Surrogate-model predictions

{"formula": "orthorhombic Cu2GeTe3(121)/tetragonal MgF2(110)", "xc": "ML-r2SCAN+rVV10", "remark": "this method failed a lab check: work of separation", "work of separation [J/m²]": 0.24}
{"formula": "rhombohedral KYS2(10-14)/cubic RbBr(110)", "xc": "ML-r2SCAN+rVV10", "work of separation [J/m²]": 0.33}
{"formula": "I41md NbAs(103) on Fm-3m CdF2(111)", "xc": "ML-r2SCAN+rVV10", "remark": "this method failed a lab check: work of separation", "work of separation [J/m²]": 0.98}
{"formula": "cubic Mo(100)/tetragonal MgF2(100)", "xc": "ML-r2SCAN+rVV10", "remark": "this method failed a lab check: work of separation", "work of separation [J/m²]": 0.75}
{"formula": "orthorhombic TiGe2(010)/cubic AlSb(100)", "xc": "ML-r2SCAN+rVV10", "remark": "this method failed a lab check: work of separation", "work of separation [J/m²]": 1.4}
{"formula": "hexagonal TaB2(10-11)/tetragonal Gd2BiO2(101)", "xc": "ML-r2SCAN+rVV10", "work of separation [J/m²]": 1.62}
{"formula": "orthorhombic CuSe2(010)/orthorhombic CsS(011)", "xc": "ML-r2SCAN+rVV10", "remark": "this method failed a lab check: work of separation", "work of separation [J/m²]": 0.32}
{"formula": "cubic BeSe(110)/monoclinic InNbO4(010)", "xc": "ML-r2SCAN+rVV10", "work of separation [J/m²]": 1.16}
{"formula": "Fm-3m Cu(111) on Cmcm ScGe(111)", "xc": "ML-r2SCAN+rVV10", "work of separation [J/m²]": 2.42}
{"formula": "cubic V3Sn(111)/trigonal MgAl2C2(0001)", "xc": "ML-r2SCAN+rVV10", "remark": "this method failed a lab check: work of separation", "work of separation [J/m²]": 2.91}
{"formula": "orthorhombic LaRh(010)/hexagonal YSi2(10-10)", "xc": "ML-r2SCAN+rVV10", "work of separation [J/m²]": 2.54}
{"formula": "cubic ZrB12(111)/tetragonal CoSn2(110)", "xc": "ML-r2SCAN+rVV10", "work of separation [J/m²]": 2.9}
{"formula": "hexagonal Pt2Si3(0001)/tetragonal MoO2(101)", "xc": "ML-r2SCAN+rVV10", "work of separation [J/m²]": 2.41}
{"formula": "tetragonal CuInTe2(110)/rhombohedral RbTbSe2(10-14)", "xc": "ML-r2SCAN+rVV10", "work of separation [J/m²]": 0.43}
{"formula": "orthorhombic Al4CO4(110)/orthorhombic SrCaGe(100)", "xc": "ML-r2SCAN+rVV10", "work of separation [J/m²]": 1.54}
{"formula": "hexagonal Pt2Ge(10-10)/tetragonal SnO(001)", "xc": "ML-r2SCAN+rVV10", "remark": "this method failed a lab check: work of separation", "work of separation [J/m²]": 1.51}